Surrogate-model predictions

Compound	Symmetry	Case	Method	Remark	Result
2H-AlN	-	Li interstitial and substitutional O on the N site on neighbouring sites	ML-HSE06	shallow levels aren't counted	thermodynamic +2/0 level above the valence band 4.1 eV
monoclinic ZrO2	-	In on Zr's site next to interstitial Ni	estimated HSE06	shallow levels aren't counted	ε(0/-1) referenced to the valence band edge 3.42 eV
crystalline InGaZnO4, with Ga and Zn ordered in rows	-	Zn substituting for O as a nearest neighbour of an interstitial Fe atom	ML-predicted HSE06	shallow levels aren't counted	ε(+3/+2) referenced to the valence band edge 1.21 eV
HfSiO4	I41/amd	complex of substitutional Zr on the Si site and Zn occupying one Si site at nearest-neighbour separation	surrogate HSE06	shallow levels aren't counted	ε(0/-1) above the valence band maximum 1.42 eV
silicon	-	Li-on-Si substitution next to the Se-on-Si substitution	ML-HSE06	shallow levels aren't counted	position of the 0/-1 level above the VBM 1.08 eV
3C-SiC	-	nearest-neighbor pair of a vacancy on the Si site and Ge on the Si site	ML-HSE06	shallow levels aren't counted	0/-1 ionization level above the VBM 1.42 eV
β-Si3N4	-	substitutional Mg on the Si sublattice paired with Y on the Si site	ML-estimated HSE06	shallow levels aren't counted	position of the -1/-2 level above the VBM 1.52 eV
monoclinic HfO2	P21/c	Ca on the Hf site paired with Ca on the Hf site	surrogate HSE06	shallow levels aren't counted	(-1/-2) level measured from the valence band maximum 1.1 eV